Crystal, Space group, Functional, Distance to the next conduction band of its spin [eV]
trigonal MoPaSrO6, P-31c, ML-DFT-r2SCAN, 0.01
cubic GdTlFr2Cl6, Fm-3m, ML-r2SCAN+rVV10, 0.02
monoclinic CoK2Cl2F4, C2/m, ML-r2SCAN+U, 0.26
MoAl2Sb2(PO4)6, P21/c, ML-r2SCAN+U, 0.00
triclinic CrGe3H9Br3, P-1, ML-r2SCAN+U+rVV10, 0.49
Mg14CoRhO16, Pmmm, ML-r2SCAN+U, 0.34
cubic Cr4GeS8, F-43m, ML-DFT-r2SCAN, 1.02
monoclinic Mn2RaO4, P21/m, ML-r2SCAN+U, 0.13
Ra6ZnCo5Si6O24, P1, ML-r2SCAN+U, 0.40
BeCo2Mn2O8, Imm2, ML-r2SCAN+U, 0.06
orthorhombic FeMnZrF8, Pmm2, ML-r2SCAN+U, 0.03
orthorhombic MnKP, Pmn21, ML-r2SCAN+rVV10, 0.02
monoclinic RuCaF5, P21/c, ML-DFT-r2SCAN, 0.01
orthorhombic Mg14NiCdO16, Pmmm, ML-DFT-r2SCAN, 0.12
trigonal Co2HgH6, P-31m, ML-r2SCAN+U, 0.68
orthorhombic Ag2YGdO4, Cmm2, ML-DFT-r2SCAN, 0.97
monoclinic SnCu3Fr2F12, Pc, ML-r2SCAN+U, 0.02
triclinic CoK2NaF6, P1, ML-r2SCAN+U, 0.06
rhombohedral HfCe3O8, R-3m, ML-DFT-r2SCAN, 0.02
orthorhombic CrGa3Mn2O8, Cmc21, ML-r2SCAN+U, 0.76
monoclinic OsTl2Cl4F2, C2/m, ML-r2SCAN+rVV10, 0.02
monoclinic InNiRbF6, C2/c, ML-r2SCAN+U, 0.60
triclinic UNaH2I8, P-1, ML-r2SCAN+rVV10, 0.04
monoclinic MnK2Br4, P21/m, ML-r2SCAN+U+rVV10, 0.35